Surrogate-model predictions for possibly hypothetical materials (not first-principles results):

We ran ML-r²SCAN on KBaYSi2O7 in P21/c and found that its r2SCAN high-frequency relative permittivity is 3.0.

We ran ML-r²SCAN on the interchange of one Rh atom and one Ga atom in RhGa3 in P42/mnm, No. 136 (charge: 0) and found that its formation energy of a pair of neighbouring anti-site defects is 1.8 eV.

When the Mo (100)–1L PdS2 interface is calculated with ML-r2SCAN+rVV10 with HSE06 band edges (remark: this method failed a lab check), the electron barrier height is 1.3 eV.

When Ge4Te3S in R3m, No. 160 is calculated with ML-r²SCAN, the electron band mass is 0.24 m0.

We ran ML-r²SCAN on a dilute V impurity in bcc Ta and found that its heat of solution ΔH_sol from the pure element is 0.3 eV.

We ran ML-r2SCAN+rVV10 with HSE06 band edges on Cr(110) on Hf-ended SrHfO3(010) (orthorhombic perovskite structure) and found that its electron barrier height is 1.9 eV.

When Mg5NbGe3Rh4 in P-6 is calculated with ML-DFT-LDA, the K0 is 128 GPa.

When glassy Al-Si-Hf-O (cation ratio Al:Si:Hf = 44:31:25) is calculated with ML-r2SCAN with HSE06's shift (remark: a learned potential made the glass; this method failed a lab check), the predicted E_Tauc is 6.1 eV.

When Na3CaOF3 in Pm-3m, No. 221 is calculated with ML-r²SCAN, the hole mass is 1.7 m0.

We ran ML-RPBE on the (210) surface of NbMnAs in Pnma and found that its DFT-RPBE OH adsorption energy is -1.0 eV.

When Sr8MnFe7Pt4 in Cmmm, No. 65 is calculated with ML-r²SCAN, the predicted bandgap is 0.0 eV.

When Rb2BeInTe2 in P21/c, No. 14 is calculated with ML-r2SCAN+rVV10 and PBEsol+U, the high-frequency relative permittivity is 6.7.

We ran an ML model of a dielectric-dependent hybrid with spin–orbit coupling on β-Al1.25Ga0.75O3/β-Al0.75In0.5Ga0.75O3 on β-Al0.5In0.25Ga1.25O3(001) (remark: this method failed a lab check) and found that its VBO (β-Al1.25Ga0.75O3 − β-Al0.75In0.5Ga0.75O3) is -0.3 eV.

When GaAs/GaP on GaAs(001) is calculated with ML-HSE06 with spin–orbit coupling (remark: this method failed a lab check), the VBO (GaAs − GaP) is 0.3 eV.

We ran ML-r²SCAN on an In5Fe2CoNi2Te2(11-20) slab in P3m1, No. 156 and found that its energy of adsorption of CO (r²SCAN meta-GGA) is -1.7 eV.

When a CdCaV2O7(101) slab in Pnma, No. 62 (from the bulk band edges) is calculated with ML-r²SCAN, the ionization energy is 7.7 eV.